# Learned estimates of DFT results for possibly hypothetical materials

| crystal | method | remark | formation energy [eV atom⁻¹] |
|---|---|---|---|
| amorphous Mo63Si28N9 (at.%, density 1.650 g/cm³) | ML-r2SCAN+rVV10 | a learned potential made the glass | 0.02 |
| amorphous Zn85Ga12Mg3 oxide | ML-r2SCAN+rVV10 | a learned potential made the glass | -1.64 |
| amorphous W0.7Zr0.26Si0.04O1.08N1.08 | ML-r2SCAN+rVV10 | a learned potential made the glass | -1.74 |
| amorphous Al60Au40 oxynitride with 13% N | ML-r2SCAN+rVV10 | a learned potential made the glass | -2.23 |
| amorphous SiO2–GeO2–P2O5 (62.9 mol% SiO2, 34 mol% GeO2, 3.1 mol% P2O5) | ML-r2SCAN+rVV10 | a learned potential made the glass | -2.51 |
| amorphous SnO2–Nb2O5–ZnO (51.9 mol% SnO2, 23.5 mol% Nb2O5, 24.7 mol% ZnO) | ML-r2SCAN+rVV10 | a learned potential made the glass | -2.21 |
| amorphous Si24Sb35Te30Se11 (at.%) | ML-r2SCAN+rVV10 | a learned potential made the glass | 0.03 |
| amorphous Ga6Sn94 | ML-r2SCAN+rVV10 | a learned potential made the glass | 0.13 |
| amorphous ZnO–Al2O3–SnO2 (72.8 mol% ZnO, 15.6 mol% Al2O3, 11.6 mol% SnO2) | ML-r2SCAN+rVV10 | a learned potential made the glass | -2.08 |
| amorphous Mo84Sr11Si5 oxynitride with 47% N | ML-r2SCAN+rVV10 | a learned potential made the glass | -1.65 |
| amorphous Ir16Pt7B77 (at.%) | ML-r2SCAN meta-GGA | a learned potential made the glass | -0.04 |
| amorphous Fe21Co20Si22B37 (at.%) | ML-r2SCAN meta-GGA | a learned potential made the glass | -0.04 |
| amorphous Ge6As35Te59 (at.%) | ML-r2SCAN+rVV10 | a learned potential made the glass | 0.11 |
| amorphous SiO2–K2O–TeO2 (78.9 mol% SiO2, 8.1 mol% K2O, 13 mol% TeO2) | ML-r2SCAN+rVV10 | a learned potential made the glass | -2.69 |
| amorphous B21C65N14 (at.%, density 1.587 g/cm³) | ML-r2SCAN+rVV10 | a learned potential made the glass | 0.19 |
| amorphous Si15Sb21Te64 | ML-r2SCAN+rVV10 | a learned potential made the glass | 0.02 |